Surrogate-model predictions (not first-principles results):

Rh(111) on TaN-ended TaN(0001) (ε-TaN structure) by ML-r2SCAN+rVV10 (remark: this method failed a lab check) → interfacial work of separation 2.88 J/m2
PbTe (100)/As2Te3 (001) heterostructure by ML-r2SCAN+rVV10 with HSE06 band edges → valence band offset (PbTe relative to As2Te3) 0.07 eV
Co2TaAsO6 (No. 147) by ML-r2SCAN+U → modulus of rigidity 26.9 GPa
I-43d Bi4Ge3O12(110) on Ibam Ba2ZnSb2(010) by ML-r2SCAN+rVV10 with HSE06 band edges → valence band offset (Bi4Ge3O12 relative to Ba2ZnSb2) -2.94 eV
Sr2WO5 (No. 36) by ML-r²SCAN → r2SCAN-calculated ε_inf 3.40
interface between crystalline Mo3NbC4 and a-ZrO2, with 7 O/nm² at the interface by ML-r²SCAN (remark: a learned potential made the glass; this method failed a lab check) → Φm,eff 4.36 eV
Ca4O3S (No. 121), at a temperature of 300 K by ML-r²SCAN → κ_lat without phonon-isotope scattering 11.9 W m⁻¹ K⁻¹
In0.5625Ga0.4375As0.9375P0.0625/GaSb0.3125As0.6875 heterostructure grown on GaAs0.1875P0.8125(001) by ML-HSE06 with spin–orbit coupling (remark: this method failed a lab check) → valence band offset (In0.5625Ga0.4375As0.9375P0.0625 relative to GaAs0.6875Sb0.3125) -0.33 eV